Neural-network predictions for possibly hypothetical materials

With ML-r²SCAN+rVV10 and HSE06, we obtain for CuCdBr₄·4H₂O in P1̄, No. 2 an electronic permittivity of 3.14.

With ML-HSE06, we obtain for CaLa₂Te₄ in I4̄2d, No. 122 an electronic permittivity of 9.3.

With ML-PBE0, we obtain for Rb₂NaZr₃F₁₅ in F23, No. 196 an electronic permittivity of 2.10.

Calculations on MgAuF₅ in P1̄, No. 2 with ML-HSE06 yield an electronic permittivity of 2.35.

With ML-HSE06, we obtain for FeBi2O4 in I41/amd an electronic permittivity of 5.34.

Calculations on Ra6Ca3Al2Tl2Te13 in I-43m with ML-HSE06 yield an electronic permittivity of 6.17.

Calculations on La₁₀TeSe₂S₂O₁₀ in Cm, No. 8 with ML-HSE06 yield an electronic permittivity of 5.27.

Calculations on NdOCl in P321, No. 150 with ML-r²SCANh yield an electronic permittivity of 3.75.

Calculations on YAu₃O₆ in P3̄, No. 147 with ML-HSE06, on the structure from PBE0 yield an electronic permittivity in HSE06 of 5.24.

With ML-r2SCAN, we obtain for NdBiO4 in C2/c an electronic permittivity of 5.29.

Calculations on CaSi₄Hg₃Bi₈S₁₆ in R3m, No. 160 with ML-r²SCANh yield an electronic permittivity of 8.8.

With ML-r2SCAN, we obtain for Na10Ta3InS14 in P4/mnc an electronic permittivity of 3.86.

With ML-HSE06, we obtain for SrCr₅O₈ in P2₁/c, No. 14 an electronic permittivity of 5.30.

With ML-r2SCAN, we obtain for LiCa2AlSe4 in Pmn21 an electronic permittivity of 4.53.

Calculations on NaPO₄ in C2/c, No. 15 with ML-HSE06 yield an electronic permittivity of 2.21.

Calculations on SrMgO₂ in Pnma, No. 62 with ML-r2SCAN yield an electronic permittivity by r2SCAN of 3.27.

With ML-HSE06, on the structure from r²SCAN, we obtain for Rb2Tl2Mo5O17 in P1 an electronic permittivity in HSE06 of 3.42.

With ML-HSE06, we obtain for MgCd₂ZnTe₄ in I4̄, No. 82 an electronic permittivity of 6.54.

Calculations on C3H8N10O4 in P-1 with ML-HSE06 yield an electronic permittivity of 2.74.

Calculations on MnY₂O₄ in Fd3̄m, No. 227 with ML-HSE06, on the structure from r²SCAN+U yield an electronic permittivity of 3.64.

Calculations on SrCdO₂ in Pnma, No. 62 with ML-r2SCAN yield an electronic permittivity of 4.40.

Calculations on SnSiS₃ in P2₁/m, No. 11 with ML-HSE06 yield an electronic permittivity of 6.47.

With ML-r2SCAN, we obtain for NaY3GeS7 in Cmce an electronic permittivity of 6.14.

With ML-r2SCAN, we obtain for NaSiS2 in P2/m an electronic permittivity of 4.24.